# A fitted model's guesses

ML-r2SCAN meta-GGA run on GaPdAs4 (space group P2_1/c, monoclinic) finished: ρ(300 K) = 63 micro-ohm cm
ML-r²SCAN+rVV10 run on Cs2ThBr6 (space group Fm-3m, cubic) finished: effective mass (holes) = 1.81 m_0